Estimated by a model fitted to DFT

According to surrogate HSE06, Hf on O's site next to interstitial N in monoclinic HfO2 in P21/c (remark: shallow levels aren't counted) has a transition level above valence band (-2/-3) of 4.73 eV.